Estimates for ideal, clean interfaces

ML-r²SCAN+rVV10 run on Al4C3(0001)/trigonal La2O3(01-11) interface finished: ideal work of separation = 0.88 J/m^2
ML-r²SCAN+rVV10 run on Im-3m Na(100) on Fddd SrN6(001) (remark: this method failed a lab check: work of separation) finished: ideal work of separation = 0.49 J/m^2
ML-r²SCAN+rVV10 run on rutile-type GeO2(100)–Cr(110) interface (remark: this method failed a lab check: a work of adhesion's change between two substrates) finished: ideal work of separation = 3.62 J/m^2
ML-r²SCAN+rVV10 run on ThTe(100)/TmMg(100) interface finished: ideal work of separation = 2.78 J/m^2